Estimates from a network trained on simulations for materials that may not exist (not simulated directly)

[ML-HSE06] PaK5O5 (space group C2/m): estimated least direct gap with spin-orbit coupling = 3.4 eV
[ML-HSE06] Na5HgSbO6 (space group P-31c): estimated least direct gap with spin-orbit coupling = 2.6 eV
[ML-HSE06] Ce2P2O7 (space group P-1): estimated least direct gap with spin-orbit coupling = 3.9 eV
[ML-r²SCAN] NaLa3CdO6 (space group R-3c): estimated least direct gap with spin-orbit coupling = 3.7 eV
[ML-r²SCAN+rVV10] CsPbYCl6 (space group P312): estimated least direct gap with spin-orbit coupling = 4.1 eV
[ML-HSE06] Ba4Y2Ta2CrCuS14 (space group Cm): estimated least direct gap with spin-orbit coupling = 1.0 eV
[ML-r²SCAN+rVV10] FrCs3Sr2Ca2Cl12 (space group P-1): estimated least direct gap with spin-orbit coupling = 5.6 eV
[ML-HSE06] RhAsS (space group P2_1/c): estimated least direct gap with spin-orbit coupling = 1.6 eV
[ML-r²SCAN] Te2Pb6C3Se4O18 (space group Pnma): estimated least direct gap with spin-orbit coupling = 3.0 eV
[ML-r²SCAN] Bi4Ag4TeS3Cl8 (space group Cmcm): estimated least direct gap with spin-orbit coupling = 1.1 eV
[ML-r²SCAN+rVV10] SnZnLi2Se4 (space group Pna2_1): estimated least direct gap with spin-orbit coupling = 2.0 eV
[ML-r²SCAN+rVV10] TmYPb2S5 (space group Cmc2_1) (remark: 4f levels left out): estimated least direct gap with spin-orbit coupling = 1.8 eV